These calculated values have been blurred a little, so none is exact

Crystal	Space group	Case	Functional	Remark	Result
monoclinic HfO₂	P2₁/c, no. 14	zirconium replacing hafnium adjacent to aluminum replacing hafnium	approximate HSE06	the host may rearrange around Al_Hf–Zr_Hf(+1)	transition level above valence band (+1/0) 0.14 eV
HfO₄Si	I4₁/amd, no. 141	hafnium vacancy adjacent to phosphorus replacing silicon	approximate HSE06	the host may rearrange around P_Si–v_Hf(+2); the host may rearrange around P_Si–v_Hf(+1); P_Si–v_Hf can rearrange into a lower defect	transition level above valence band (+2/+1) 1.41 eV
2H-MoS₂	-	molybdenum vacancy adjacent to niobium replacing molybdenum	approximate HSE06	Nb_Mo–v_Mo(-3) may not be converged	transition level above valence band (-2/-3) 1.11 eV
rock-salt MgO	-	titanium replacing magnesium adjacent to boron replacing magnesium	approximate HSE06	B_Mg–Ti_Mg(-2) has rearranged away from the named sites; the host may rearrange around B_Mg–Ti_Mg(-2); some electrons of B_Mg–Ti_Mg(-2) may be the host's own; B_Mg–Ti_Mg can rearrange into a lower defect	transition level above valence band (-1/-2) 5.31 eV
Si-I	-	manganese interstitial defect adjacent to gallium on a lattice site	approximate HSE06	-	transition level above valence band (+1/0) 0.63 eV
CaF2	Fm-3m	Na on Ca's site next to Na on Ca's site	approximate HSE06	-	transition level above valence band (0/-1) 1.06 eV
zinc-blende GaAs	F-43m	N on As's site next to a vacancy of Ga	approximate HSE06	-	transition level above valence band (-2/-3) 0.84 eV
sinoite (N₂OSi₂)	-	hydrogen interstitial defect	approximate HSE06	-	transition level above valence band (+1/-1) 3.94 eV
wurtzite GaN	P6₃mc, no. 186	silicon replacing gallium adjacent to iron replacing gallium	approximate HSE06	-	transition level above valence band (+1/0) 2.2 eV
monoclinic ZrO2	P21/c	Al on Zr's site next to C on O's site	approximate HSE06	-	transition level above valence band (+3/+2) 3.91 eV
wurtzite AlN	P63mc	Mg on Al's site next to S on N's site	approximate HSE06	at or just beyond a band edge in HSE06	transition level above valence band (0/-1) 5.26 eV
anatase (O₂Ti)	-	fluorine replacing oxygen adjacent to aluminum replacing titanium	approximate HSE06	-	transition level above valence band (+1/0) 0.61 eV
sapphire (Al₂O₃)	-	zirconium replacing aluminum adjacent to zirconium replacing aluminum	approximate HSE06	-	transition level above valence band (+2/+1) 5.11 eV
ordered Hf₀.₅Zr₀.₅O₂	Pc, no. 7	yttrium replacing hafnium adjacent to yttrium replacing hafnium, compositionally ordered alloy	approximate HSE06	-	transition level above valence band (0/-2) 1 eV
wurtzite ZnO	P63mc	Li on Zn's site next to a vacancy of O	approximate HSE06	-	transition level above valence band (+1/-1) 2.49 eV
monoclinic Ga₂O₃	-	titanium replacing gallium adjacent to carbon replacing oxygen	approximate HSE06	C_O–Ti_Ga(+6) has rearranged away from the named sites; C_O–Ti_Ga(+6) may not be converged; the host may rearrange around C_O–Ti_Ga(+5); C_O–Ti_Ga(+5) may not be converged; the host may rearrange around C_O–Ti_Ga(+6)	transition level above valence band (+6/+5) 1.31 eV